Estimates from a network trained on simulations for real and hypothetical materials

In$_{0.0625}$Al$_{0.25}$Ga$_{0.6875}$As/GaAs$_{1-x}$P$_x$ (x = 0.3125) heterostructure on GaAs(001) / ML-HSE06 with spin–orbit coupling (remark: this method failed a lab check) / valence band step from GaAs$_{0.6875}$P$_{0.3125}$ to In$_{0.0625}$Al$_{0.25}$Ga$_{0.6875}$As: -0.03 eV
Ac$_3$ZrSi$_8$N$_{15}$ (P$\bar{1}$) / ML-r²SCAN / hole effective mass m$_p$*: 2.15 m0
CuZn(110) on GaN(11−20) (wurtzite structure) / ML-r2SCAN+rVV10 with HSE06 band edges / electron injection barrier: 1.37 eV
TaPt$_3$/4H-SiC(000$\bar{1}$) / ML-r²SCAN / interfacial energy γ: 1.34 J/m^2
Te in Ti at 600 K / ML-r²SCAN / grain-boundary segregation free energy ΔG$_{seg}$: -0.45 eV
Ti$_{0.49}$Ta$_{0.35}$Al$_{0.16}$O$_{2.095}$ glass / ML-r²SCAN (remark: a learned potential made the glass) / ε$_s$: 20.6
HfNb$_2$Pb$_2$O$_9$ (C2/c) / ML-r²SCAN (remark: without LO-TO splitting) / maximum zone-center phonon frequency (no LO-TO splitting): 867 cm^-1
CoMnFe$_2$ (P4/mmm) / ML-r²SCAN / plasma frequency: 4.84 eV
ScNi$_2$Ga/diamond(111) / ML-r2SCAN with HSE06 band edges (remark: this method failed a lab check) / electron injection barrier: 4.07 eV
Zn$_4$TeS$_3$ (P$\bar{4}$3m), missing zinc atom, under the most favorable growth conditions for the defect / ML-r2SCAN with HSE06 band edges (remark: further charges may be stable) / defect formation energy at mid-gap: 1.24 eV
Ca$_7$Ga$_4$S$_{13}$ (C2/c), (001) slab, from the bulk band edges / ML-HSE06 / VBM depth below vacuum: 6.04 eV
Sr$_3$Ga$_2$N$_4$ (Pnna), at 300 kelvin / ML-r²SCAN / lattice contribution to thermal conductivity in the isotopically pure limit: 2.71 W/(m K)
K$_4$CaMg$_2$SnSb$_4$ (Cc) / ML-r2SCAN+rVV10 / formation energy per atom: -0.70 eV atom⁻¹
Ge$_{48}$Sn$_{23}$Te$_{29}$ glass / ML-r2SCAN+rVV10 (remark: a learned potential made the glass) / mass density: 5.75 g/cm3
a-Al$_2$O$_3$ covered by largely disordered Pb$_3$Ti, with 7 interfacial O atoms per nm² / ML-r²SCAN (remark: a learned potential made the glass; this method failed a lab check) / gate electrode EWF: 4.62 eV
NiSi$_2$(110) (Fm$\bar{3}$m)/NbP(001) (I4$_1$md), fit 2 / ML-r2SCAN+rVV10 (remark: this method failed a lab check) / work of interfacial separation: 3.83 J/m^2
C$_6$H$_6$N$_2$OS$_2$ (P2$_1$) / ML-r2SCAN+rVV10 / hole effective mass m$_p$*: 5.9 m0
Ag$_2$FeF$_5$ (Immm) / ML-HSE06 / high-frequency dielectric constant ε$_∞$: 2.85
Sr$_3$Ca$_3$In$_2$B$_6$Ru$_6$ (I4/mmm) / ML-r²SCAN / formation energy per atom: -0.45 eV atom⁻¹
B$_6$PdAu$_2$ (Fddd) / ML-PBEsol with spin–orbit coupling / room-temperature resistivity: 26.3 micro-ohm cm
LaTiO (P$\bar{3}$) / ML-r²SCAN / formation energy per atom: -1.97 eV atom⁻¹
Ra4OsO6 (R-3c) / ML-HSE06 / high-frequency dielectric constant ε$_∞$: 4.44
a-HfO$_2$ covered by Nb$_3$Fe / ML-r²SCAN (remark: a learned potential made the glass; this method failed a lab check) / gate electrode EWF: 3.74 eV
CaMgIn$_5$ (P4/mmm) / ML-r²SCAN / predicted bandgap: 0.00 eV